Estimates for ideal, clean interfaces

Formula; Theory; Remark; Work of separation [J/m²]
Zn3Mo2O9(101) with an α-W(100) overlayer; ML-r2SCAN+rVV10; this method failed a lab check: work of separation; 2.5
ScGe(010) with a Ta3S2(010) overlayer; ML-r2SCAN+rVV10; -; 1
LaScO3(100)–Bi(0001) interface; ML-r2SCAN+rVV10; this method failed a lab check: a work of adhesion's change between two substrates; 0.4
CuAu(101) on SrHfO3(001) (orthorhombic perovskite structure); ML-r2SCAN+rVV10; this method failed a lab check: a work of adhesion's change between two substrates; 1.1
SrSnO3(001) with a Zr(0001) overlayer; ML-r2SCAN+rVV10; this method failed a lab check: work of separation; 4.3
Ti6Ge5(110) with a Mn2Au(001) overlayer; ML-r2SCAN+rVV10; -; 3.3
Bi2Al4O9(010) with a tetragonal MoO2(101) overlayer; ML-r2SCAN+rVV10; this method failed a lab check: work of separation; 0.8
BaZnF4(110) with a K2SO4(001) overlayer; ML-r2SCAN+rVV10; -; 0.6